ML-r2SCAN+U predicts that NaMnO2(20-1) in C2/m has a valence band maximum below the vacuum level of 3.84 eV.